# Properties predicted by machine learning for materials that may not exist (not simulated directly)

Calculations on the (010) surface of Cs2NaLiMnO4 (P-1) with ML-r2SCAN yield an IP of 1.7 eV.